crystal  space group  theory  predicted bandgap [eV]
Ti6NbCo5  Immm  ML-DFT-PBEsol  0.00
cubic Ca9La2As8  Ia-3, #206  ML-r2SCANh  1.86
RbGaAsTe  Cmcm  ML-r2SCAN+rVV10  0.78
B18H14N2O  C2/c  ML-r2SCAN+rVV10  4.08
RuPt7  Fm-3m  ML-DFT (r2SCAN)  0.00
LiCuSnO3  P-1  ML-DFT (r2SCAN)  0.88
tetragonal LaCu2Al9  I41/amd, #141  ML-DFT (r2SCAN)  0.00
cubic CaPd3V4O12  Im-3, #204  ML-DFT (r2SCAN)  0.00